According to ML-LDA, ScPd2P2 [I4/mmm] has a shear modulus of 51 GPa.